| formula | functional | remark | Schottky barrier Φn [eV] |
|---|---|---|---|
| cubic VRh3(110)/rhombohedral Ge4As2Te7(0001) interface | ML-r2SCAN+rVV10 with HSE06 band edges | this method failed a lab check | 0.15 |